formula; symmetry; method; result
CaY4ScIn18; P4/mmm; ML-r2SCAN meta-GGA; absorptive part of the interband relative permittivity at 0.75 eV 38
Ca3TaSi3; Imm2; ML-r2SCAN meta-GGA; Poisson ratio 0.23